A fitted model's guesses for materials that may not exist (not first-principles results):

## Hf$_{2}$Si$_{3}$Y$_{2}$Zr (Cmcm), (201) slab
ML-DFT (r2SCAN) results
surface energy: 1.7 J/m²

## Ca$_{2}$Ga$_{3}$Ge$_{4}$La (P-4m2)
ML-DFT (r2SCAN) results
predicted band gap: 0.0 eV

## InO$_{3}$Ti$_{2}$ (P-6c2), (10-10) slab
ML-DFT (r2SCAN) results
surface energy: 0.9 J/m²

## BaBeNa$_{8}$Se$_{8}$Si$_{4}$ (Pmn2$_{1}$)
ML-DFT (r2SCAN) results
bulk modulus: 27 GPa

## Pnma NdGaO3(001) on R-3m B(11-20), fit 2
ML-r²SCAN+rVV10 results
remark: this method failed a lab check
work of separation: 2.6 J/m²

## Sc impurity in Cu at T = 800 K
ML-DFT (r2SCAN) results
free energy of segregation to grain boundaries: -0.8 eV

## Al$_{2}$Ga (Pnma), (101) slab
ML-DFT (r2SCAN) results
surface energy: 0.8 J/m²

## B$_{2}$O$_{6}$SrZr (Pmc2$_{1}$)
ML-hybrid DFT (HSE06) results
remark: without LO-TO splitting
highest zone-center phonon: 1411 cm⁻¹

## VZn$_{3}$ (Pm-3m)
ML-DFT-PBEsol results
phonon-limited resistivity at 300 K: 20 μΩ cm

## hexagonal molybdenum diselenide (0001)/hexagonal lanthanum (0001) interface
ML-r²SCAN+rVV10 results
remark: this method failed a lab check
work of separation: 1.4 J/m²

## H$_{20}$N$_{16}$S$_{2}$ (C222$_{1}$)
ML-r²SCAN+rVV10 results
hole mass: 8 m_e

## BGa$_{3}$N$_{4}$ (I-42m), (103) slab
ML-DFT (r2SCAN) results
surface energy: 2.1 J/m²